We used a machine-learned model to estimate what the named method would give for every value below; these are not calculations or measurements. Some random noise has been added.

For a system consisting of Hf (0001) bonded to baddeleyite-structured HfO2 (111) with O at an areal density of 6.8 nm^-2 in between (remark: this method failed a lab check: a work of adhesion's change between two substrates), the ML-r²SCAN+rVV10 relaxed separation work is 1.5 J m-2.
According to ML-r²SCAN+rVV10, the relaxed interfacial work of separation for a layer of TiAl (101) on a substrate of PtCoO2 (01-12) with H impurities at 1.2e15 cm⁻² sandwiched between them (remark: this method has passed no lab check, and failed one on pairs that react) equals 2.1 J m-2.
The relaxed separation work (lower of the values for leaving the impurity on the film or on the substrate) that ML-r2SCAN meta-GGA assigns to the In (101)/RhSi (110) stack with B at 1 monolayer coverage between the layers (remark: not checked against measurements) is 1.0 J m-2.
The ML-r2SCAN meta-GGA data give the work of separation (relaxed, with the impurity staying on whichever surface gives the lower energy) for Nb (110) on LiYF4 (101) with Mg at a coverage of 3/4 ML trapped beneath the film (remark: not checked against measurements) as 0.5 J m-2.
[ML-r2SCAN meta-GGA] The relaxed separation energy per unit area for the interface between Sr (111) and N-terminated Ta2N (-12-11) containing C at a dose of 2.9e14 cm^-2 (remark: not checked against measurements) is about 1.8 J m-2.
Within the ML-r2SCAN meta-GGA approximation, the relaxed work of adhesion for Ag (001) bonded to SrO (001) with C at 9.1 atoms per nm² in between (remark: not checked against measurements) takes the value 0.2 J m-2.
